# A fitted model's guesses for real and hypothetical materials (not calculations)

compound, symmetry, method, sum of infrared (IR) band intensities [km/mol]
Li3PSe4, No. 31, ML-DFT (r2SCAN), 2164
Ca4Te3S, No. 13, ML-r²SCAN+rVV10 and r²SCAN, 2628
Sc4BeAl4Cd3Se16, Pna21, ML-DFT (r2SCAN), 8133
MoSmO4Cl, No. 12, ML-DFT (r2SCAN), 5133
Sr2CuAs2O8, No. 12, ML-r²SCAN and HSE06, 6081
BaTaVPO8, P21, ML-DFT (r2SCAN), 10901
IrOsSiP7, No. 1, ML-DFT (r2SCAN), 3100
TeH22C30S2N, P21, ML-DFT (r2SCAN), 5415
BeCdNi2S4, No. 121, ML-DFT (r2SCAN), 2248
SnCe3O8, No. 3, ML-DFT (r2SCAN), 14427
AuVF6, No. 148, ML-r²SCAN and HSE06, 4120
BiYCaS4, No. 13, ML-r²SCAN+rVV10 and r²SCAN, 4163
CuSi3O8, No. 8, ML-PBEsol+U, 10487
BaMg(SeO4)2, R-3, ML-DFT (r2SCAN), 5140
Cr3YMn2Se8, No. 166, ML-r²SCAN and HSE06, 2936
Rh4ScLiO8, No. 216, ML-DFT (r2SCAN), 8972
Hf2ZrPb3O9, No. 8, ML-DFT (r2SCAN), 19993
BiCoO5P, No. 14, ML-r²SCAN+U and HSE06, 6438
Zn(AlH4)2, Fddd, ML-DFT (r2SCAN), 11860
DyLuCu2O4, P2/m, ML-DFT (r2SCAN), 4283
LiCaYSbAs, No. 36, ML-r²SCAN+rVV10 and r²SCAN, 1922
CsLi2InTe3, Pnma, ML-DFT (r2SCAN), 1365
SnGa2BaSeS3, No. 1, ML-r²SCAN+rVV10 and r²SCAN, 2556
SiZn2, No. 205, ML-DFT (r2SCAN), 1186